Predictions of a model fitted to DFT for possibly hypothetical materials.

We ran ML-r2SCAN on Nb4S(103) (P4/nmm) and found that its work function is 4.0 eV.